Machine-learning estimates, not calculations

{"compound": "Sb(0001) on CaSnO3(001)", "method": "ML-estimated r2SCAN+rVV10", "remark": "this method failed a lab check: a work of adhesion's change between two substrates", "interface separation energy [J/m²]": 0.44}
{"compound": "film of P6_3/mmc NbSe2(0001) on Fm-3m Co2FeAl(111)", "method": "ML-estimated r2SCAN+rVV10", "work of separation per unit area [J/m²]": 1.85}
{"compound": "P-6m2 WN(0001) on R-3 NaBiO3(0001)", "method": "ML-estimated r2SCAN+rVV10", "remark": "this method failed a lab check: work of separation", "work of separation per unit area [J/m²]": 0.76}
{"compound": "film of C2/m TaTe2(20-1) on I-42d CuBSe2(110)", "method": "ML-estimated r2SCAN+rVV10", "remark": "this method failed a lab check: work of separation", "work of separation per unit area [J/m²]": 0.29}
{"compound": "film of R-3m RbLuO2(0001) on Fm-3m RbF(100)", "method": "ML-estimated r2SCAN+rVV10", "work of separation per unit area [J/m²]": 0.17}
{"compound": "film of R-3c Ni3C(11-23) on Cmcm Zr3AlN(001)", "method": "ML-estimated r2SCAN+rVV10", "work of separation per unit area [J/m²]": 4.01}
{"compound": "film of I4/mcm CoSn2(100) on Pm-3m LaZn(110)", "method": "ML-estimated r2SCAN+rVV10", "work of separation per unit area [J/m²]": 1.89}
{"compound": "film of P-31m Ta2N(0001) on Fd-3m ZrMo2(111)", "method": "ML-estimated r2SCAN+rVV10", "work of separation per unit area [J/m²]": 6.7}